## fcc Ag, barium dissolved at low concentration
ML-r2SCAN results
enthalpy of solution from the pure element: 1.05 eV

## cubic CaHg$_3$Te$_4$ (P$\bar{4}$3m)
ML-r²SCAN+rVV10 results
remark: without LO-TO splitting
highest-frequency Γ mode without LO–TO splitting: 192 cm⁻¹

## rhombohedral VZn$_2$PO$_7$ (R32), As on the O site (As$_{\mathrm{O}}$)
ML-HSE06 results
remark: further charges may be stable
trap level E$_t$ − E$_v$ (−1/0): 2.78 eV

## hexagonal ZnCuSn$_3$O$_8$ (P6$_3$mc)
ML-r2SCAN results
remark: without LO-TO splitting
highest-frequency Γ mode without LO–TO splitting: 671 cm⁻¹

## SrMg2Mo6O15 (Pmma)
ML-r2SCAN results
formation enthalpy: -2.33 eV atom⁻¹

## Ba3Pd4Sn2In2 (P-3m1)
ML-r2SCAN results
plasma frequency ω$_p$: 3.78 eV

## In(101) on B-ended ScB2(11−21) (aluminium diboride structure)
ML-r²SCAN+rVV10 results
remark: this method failed a lab check
work of separation: 1.95 J/m²

## monoclinic K$_6$SiGeO$_7$ (P2$_1$/c)
ML-HSE06 results
remark: without LO-TO splitting
highest-frequency Γ mode without LO–TO splitting: 932 cm⁻¹